Please note that all values here are machine-learned estimates of the indicated method's results, not actual calculations or measurements. Some random noise has been added.

Note on substitutional Y on the B site adjacent to a single F atom replacing As in BAs (F-43m): pair stabilization energy (energy saved by combining two neutral defects into a neutral complex) with ML-predicted HSE06 is 3.4 eV.
Entry for a defect pair in wurtzite ZnO with Y on the Zn sublattice next to the H interstitial: ML-predicted HSE06 neutral complex binding energy = 0.7 eV.
This section concerns a film of Sb(0001) on NiSi(111) (MnP structure) with an amount of H equivalent to 1.43 ML at the interface (remark: not checked against measurements), whose relaxed work of separation in ML-predicted r2SCAN is about 0.2 J/m².
ML-predicted r2SCAN puts the segregation energy per dopant atom for the Pd interstitial at the interface of Si(110) with an overlayer of Ni3B (relaxed from COD 8102955) (remark: an idealized interface) at -1.4 eV.
Within ML-predicted r2SCAN, the segregation energy (dopant energy at the best interface site minus that inside the semiconductor) for the Sc interstitial located at the Ge(110)/Hf3Ge2 (U3Si2 type) boundary (remark: an idealized interface) comes to about -2.9 eV.
Based on ML-predicted HSE06, the defect binding energy (pair and separate parts all uncharged, positive means bound) for the nearest-neighbour configuration of substitutional Mg on the Ge site and the Na interstitial in Ge (Fd-3m) is estimated at 1.37 eV.
If you need the relaxed separation work (lower of the values for leaving the impurity on the film or on the substrate) for MnP-type NiSi(011) covered first with Zr at a coverage of 1.38 ML and then with Pb(001) (remark: not checked against measurements), ML-predicted r2SCAN gives about 1.8 J/m².
The relaxed interfacial work of separation for Ta(110) on MgO(001) (rock salt structure) with O at 3/4 monolayer coverage between them (remark: not checked against measurements), according to ML-predicted r2SCAN, is 0.1 J/m².
In this work, the pair binding strength (energy by which the neutral pair lies below its separate neutral constituents) for substitutional Ni adjacent to the vanadium interstitial in Si at the ML-predicted HSE06 level is 2.43 eV.
In the ML-predicted HSE06 description of the C-on-O substitution and Mg occupying one Sn site side by side in rutile SnO2, the binding energy (energy released when two neutral defects form a neutral pair) is 2.92 eV.
System: the Mo interstitial paired with Te substituting for Si at nearest-neighbour distance in silicon; functional: ML-predicted HSE06; pair stabilization energy (energy saved by combining two neutral defects into a neutral complex): about 0.46 eV.
Q: What is the ML-predicted r2SCAN+rVV10 work of separation for Rh(111) on Sr-ended orthorhombic perovskite-type SrHfO3(101) with Si at a coverage of 0.57 ML between them (remark: this method failed a lab check: a work of adhesion's change between two substrates)? A: 1.7 J/m².
The ML-predicted r2SCAN+rVV10 functional places the relaxed separation work for the Y(0001)/polar orthorhombic hafnia-type HfO2(210) stack with S at an areal density of 1.8 nm^-2 between the layers (remark: this method failed a lab check: a work of adhesion's change between two substrates) at about 2.2 J/m².
The ML-predicted r2SCAN value of the interface segregation energy for N on a host lattice site at the SiGe(001) face beneath a layer of Li (remark: an idealized interface) is -3.1 eV.
Modelling the Bi(0001)/B-ended HfB2(0001) (aluminium diboride structure) interface after the addition of a sheet density of 1.2e15 B atoms per cm² (remark: not checked against measurements) with ML-predicted r2SCAN, one finds that the relaxed interfacial work of separation is 0.5 J/m².
Entry for the first-neighbour pair formed by a single Ag atom replacing Si and Pt at a site normally held by Si in SiGe: ML-predicted HSE06 binding energy (cost of moving the two defects far apart, all species neutral) = 0.6 eV.
